BaMnO2Cl (Cmcm)
functional: ML-G0W0 with spin-orbit coupling
predicted band gap: 5.04 eV

triclinic Ga₄Sc₂Ca₂BaTe₁₂ (P-1, triclinic)
functional: ML-DD-RSH-CAM with spin-orbit coupling
predicted band gap: 1.45 eV

BaSiAs2S6 (P21/c)
functional: ML-HSE06
predicted band gap: 2.96 eV

monoclinic GaAg₂BTe₄ (C2/c, monoclinic)
functional: ML-GW (G0W0 from r2SCAN)
predicted band gap: 1.36 eV

orthorhombic potassium gold arsenide K₂AuAs (Cmcm, orthorhombic)
functional: ML-HSE06
predicted band gap: 1.58 eV

orthorhombic samarium telluride Sm₂Te₃ (Immm, orthorhombic)
functional: ML-HSE06
remark: 4f levels left out
predicted band gap: 1.06 eV

monoclinic rubidium magnesium vanadium iodide RbMgVI₆ (C2, monoclinic)
functional: ML-HSE06
predicted band gap: 1.87 eV

triclinic Cu₃MgY₃GeSe₉ (P-1, triclinic)
functional: an ML model of an optimally tuned hybrid with spin-orbit coupling
predicted band gap: 1.79 eV

monoclinic C₁₀Na₈S₄O₆Ba (P2₁/c, monoclinic)
functional: ML-HSE06
predicted band gap: 3.85 eV

Cu8W3MoTc4O24 (R-3)
functional: ML-HSE06
predicted band gap: 1.12 eV

GeB2Te4As4S4 (P3)
functional: ML-DD-RSH-CAM with spin-orbit coupling
predicted band gap: 1.16 eV

monoclinic CoAg₃Sr₂Ba₂O₁₂ (Pm, monoclinic)
functional: ML-HSE06
predicted band gap: 0.00 eV

orthorhombic calcium hafnium sulfide Ca₂HfS₄ (Pbam, orthorhombic)
functional: ML-DD-r2SCANH with spin-orbit coupling
predicted band gap: 2.85 eV

TiPd4Zn3 (P21)
functional: ML-HSE06
predicted band gap: 0.00 eV

triclinic SnMg₂Ba₄Ge₂Te₁₀Se₃ (P-1, triclinic)
functional: ML-HSE06
predicted band gap: 1.07 eV

monoclinic Ni₃Y₃Te₃S₂ (C2/m, monoclinic)
functional: ML-HSE06
predicted band gap: 0.00 eV

monoclinic CrCoLaYO₆ (Cm, monoclinic)
functional: ML-HSE06
predicted band gap: 2.76 eV

PbPtS2 (P42/m)
functional: ML-HSE06
predicted band gap: 1.03 eV

VTePtS (I-4m2)
functional: ML-HSE06
predicted band gap: 0.00 eV

K2Ca2US6 (C2/m)
functional: ML-HSE06
predicted band gap: 2.44 eV

rhombohedral radium zirconium technetium oxide Ra₄ZrTc₃O₁₂ (R-3m, rhombohedral)
functional: ML-HSE06
predicted band gap: 2.71 eV

triclinic Ga₂KSe₆Cl₉ (P1, triclinic)
functional: ML-GW (G0W0 from HSE06)
predicted band gap: 4.10 eV

rhombohedral titanium tungsten oxide TiW₇O₁₆ (R3m, rhombohedral)
functional: ML-HSE06+D3
predicted band gap: 1.45 eV

LiMg2Ag3Se4 (Pc)
functional: ML-DD-r2SCANH with spin-orbit coupling
predicted band gap: 2.28 eV